ML-r2SCAN+rVV10 gives amorphous BLaOx (B:La = 68:32) (remark: a learned potential made the glass) a density of 4.03 g/cm³.

ML-r2SCAN+rVV10 predicts that amorphous Si43Hf37Sr20 oxynitride with 42% N (remark: a learned potential made the glass) has a density of 5.76 g/cm³.

ML-r2SCAN+rVV10 predicts that amorphous Ta0.78Zr0.22Ox (remark: a learned potential made the glass) has a density of 7.21 g/cm³.

ML-r2SCAN+rVV10 predicts that amorphous Si22Ge14Se64 (remark: a learned potential made the glass) has a density of 3.59 g/cm³.

ML-r2SCAN+rVV10 gives amorphous Te0.56In0.28Ti0.16 (remark: a learned potential made the glass) a density of 5.60 g/cm³.

ML-r2SCAN+rVV10 predicts that amorphous Zn62Se24W14 oxide (remark: a learned potential made the glass) has a density of 5.51 g/cm³.

ML-r2SCAN+rVV10 gives amorphous Zn58La42 oxynitride with 32% N (remark: a learned potential made the glass) a density of 5.96 g/cm³.

ML-r2SCAN meta-GGA predicts that amorphous W62Zr19B19 (remark: a learned potential made the glass) has a density of 14.27 g/cm³.

ML-r2SCAN+rVV10 gives amorphous Lu0.52Zr0.36Ta0.12Ox (remark: a learned potential made the glass) a density of 7.80 g/cm³.

ML-r2SCAN+rVV10 gives amorphous Ge50Si16Se34 (remark: a learned potential made the glass) a density of 4.48 g/cm³.

ML-r2SCAN+rVV10 predicts that amorphous P0.67Si0.33Ox (remark: a learned potential made the glass) has a density of 2.46 g/cm³.

ML-r2SCAN+rVV10 predicts that amorphous La0.64Al0.23Sn0.1Ti0.03Ox (remark: a learned potential made the glass) has a density of 5.69 g/cm³.

ML-r2SCAN+rVV10 predicts that amorphous Te0.64Al0.28Zn0.08Ox (remark: a learned potential made the glass) has a density of 4.96 g/cm³.

ML-r2SCAN meta-GGA predicts that amorphous Fe0.79Ag0.16Ta0.05 (remark: a learned potential made the glass) has a density of 8.72 g/cm³.

ML-r2SCAN+rVV10 gives amorphous aluminum silicon oxynitride (Al0.58Si0.42O1.16N0.366) (remark: a learned potential made the glass) a density of 2.91 g/cm³.

ML-r2SCAN+rVV10 gives amorphous Te0.67Cu0.17As0.16 (remark: a learned potential made the glass) a density of 5.71 g/cm³.

ML-r2SCAN+rVV10 predicts that amorphous Zn0.66In0.22Al0.12Ox (remark: a learned potential made the glass) has a density of 5.61 g/cm³.

ML-r2SCAN+rVV10 gives amorphous Ba0.5Pb0.27Al0.23Ox (remark: a learned potential made the glass) a density of 5.93 g/cm³.

ML-r2SCAN+rVV10 gives amorphous Te0.77Al0.23 (remark: a learned potential made the glass) a density of 5.10 g/cm³.

ML-r2SCAN+rVV10 predicts that amorphous Hf0.66Mg0.18W0.16Ox (remark: a learned potential made the glass) has a density of 8.01 g/cm³.

ML-r2SCAN+rVV10 predicts that amorphous Sn17In4S75Te4 (remark: a learned potential made the glass) has a density of 3.37 g/cm³.

ML-r2SCAN+rVV10 gives amorphous As0.47Se0.47Te0.06 (remark: a learned potential made the glass) a density of 4.55 g/cm³.

ML-r2SCAN+rVV10 predicts that amorphous Si0.39Al0.34P0.17B0.1Ox (remark: a learned potential made the glass) has a density of 2.36 g/cm³.

ML-r2SCAN+rVV10 predicts that amorphous N71Al29 oxynitride with 50% N (remark: a learned potential made the glass) has a density of 3.12 g/cm³.

ML-r2SCAN+rVV10 predicts that amorphous Ta58Bi30Mg7Te5 oxide (remark: a learned potential made the glass) has a density of 7.80 g/cm³.

ML-r2SCAN+rVV10 gives amorphous silicon yttrium magnesium aluminum oxynitride (Si0.52Y0.21Mg0.17Al0.1O0.515N0.773) (remark: a learned potential made the glass) a density of 3.53 g/cm³.

ML-r2SCAN+rVV10 predicts that amorphous Hf0.51Zr0.23Ta0.17B0.09Ox (remark: a learned potential made the glass) has a density of 7.81 g/cm³.

ML-r2SCAN+rVV10 predicts that amorphous Pt74Ca18B8 oxynitride with 23% N (remark: a learned potential made the glass) has a density of 7.88 g/cm³.

ML-r2SCAN+rVV10 predicts that amorphous Si0.55Ba0.24Al0.11Zr0.1Ox (remark: a learned potential made the glass) has a density of 3.57 g/cm³.

ML-r2SCAN+rVV10 gives amorphous silicon yttrium titanium oxynitride (Si0.54Y0.32Ti0.14O1.141N0.466) (remark: a learned potential made the glass) a density of 3.78 g/cm³.

ML-r2SCAN+rVV10 predicts that amorphous Al45La40Pt15 oxide (remark: a learned potential made the glass) has a density of 5.44 g/cm³.

ML-r2SCAN+rVV10 predicts that amorphous Si86Al14 oxynitride with 66% N (remark: a learned potential made the glass) has a density of 2.91 g/cm³.